Mg3FeCl8 in C2/m by ML-r²SCAN+rVV10 => valence-band hole effective mass 20.8 m₀
tetragonal Fr2CuHgBr6 in I4/mmm by ML-r²SCAN+rVV10 => valence-band hole effective mass 0.89 m₀
Pa2CuHgPS4Cl3 in I41/amd by ML-r²SCAN+rVV10 => valence-band hole effective mass 2.63 m₀
Y2Te5O13 in P-1 by ML-DFT (r2SCAN) => valence-band hole effective mass 2.47 m₀
rhombohedral potassium hexafluoroaluminate in R-3m by ML-DFT (r2SCAN) => valence-band hole effective mass 17.3 m₀
cubic Ba4Fe6O12(SeO4) in I-43m by ML-r²SCAN+rVV10 => valence-band hole effective mass 12.3 m₀
monoclinic NaLi2(NH)(NH2) in Pm by ML-DFT (r2SCAN) => valence-band hole effective mass 1.97 m₀
cubic Na2Pb2S3 in I2_13 by ML-r²SCAN+rVV10 => valence-band hole effective mass 0.57 m₀
monoclinic Sr3Mo2O7 in Cc by ML-r²SCAN+U => valence-band hole effective mass 3.17 m₀
triclinic H6Pb2O7 in P-1 by ML-DFT (r2SCAN) => valence-band hole effective mass 6.2 m₀
orthorhombic LaAgSnSe3 in Cmcm by ML-r²SCAN+rVV10 => valence-band hole effective mass 0.80 m₀
monoclinic NH4NaPO3F in P2_1/c by ML-r²SCAN+rVV10 => valence-band hole effective mass 19.8 m₀
RbNa2NbSe4 in I-42m by ML-r²SCAN+rVV10 => valence-band hole effective mass 1.66 m₀
monoclinic Mg2Ca3As4 in P2_1/c by ML-r²SCAN+rVV10 => valence-band hole effective mass 0.58 m₀
orthorhombic Rb2LiCaCl5 in Cmc2_1 by ML-r²SCAN+rVV10 => valence-band hole effective mass 6.2 m₀
orthorhombic CsHB2P2O9 in Pbcm by ML-DFT (r2SCAN) => valence-band hole effective mass 10.8 m₀
P8H10C2N in P-1 by ML-r²SCAN+rVV10 => valence-band hole effective mass 3.3 m₀
rhombohedral Sr3In(LaO3)3 in R-3 by ML-DFT (r2SCAN) => valence-band hole effective mass 5.3 m₀
monoclinic Rb2FePd3Se6 in P2_1 by ML-r²SCAN+rVV10 => valence-band hole effective mass 3.3 m₀
monoclinic GdZn7Ni12O31F in Cm by ML-r²SCAN+U => valence-band hole effective mass 4.9 m₀
orthorhombic K7Ta2Tl5Si12Br8 in Fdd2 by ML-r²SCAN+rVV10 => valence-band hole effective mass 1.22 m₀
trigonal NaCo2F6 in P312 by ML-r²SCAN+U => valence-band hole effective mass 32.1 m₀
Sr3ZrV2O9 in C2 by ML-r²SCAN+U => valence-band hole effective mass 4.3 m₀
tetragonal Sn2MoO6 in I4 by ML-r²SCAN, averaged at 300 K, over all directions => ⟨mh*⟩ 4.1 m₀
monoclinic BaAg2SiTe3O in Cm by ML-r²SCAN+rVV10 => valence-band hole effective mass 0.42 m₀
trigonal Sr3OTe2 in P-3m1 by ML-DFT (r2SCAN) => valence-band hole effective mass 0.76 m₀
monoclinic RbAuCl2Br2 in P2_1/c by ML-r²SCAN+rVV10 => valence-band hole effective mass 3.4 m₀
tetragonal CuYTiO4 in P4/nmm by ML-r²SCAN+U => valence-band hole effective mass 3.3 m₀
monoclinic Rb4Na2Zn3H12O12 in P2_1/c by ML-DFT (r2SCAN) => valence-band hole effective mass 22.0 m₀
C18H10Br2N2O4 in P21/c by ML-r²SCAN+rVV10 => valence-band hole effective mass 5.5 m₀
BiHoS3 in R3c by ML-DFT (r2SCAN) => valence-band hole effective mass 1.12 m₀
monoclinic Cs3NpCl6 in C2/m by ML-r²SCAN+rVV10 => valence-band hole effective mass 41 m₀